ML-r²SCAN+rVV10 predicts that Fm-3m NaBr(100) on Fd-3m CoCr2O4(100) has an interface dipole barrier of -1.3 eV.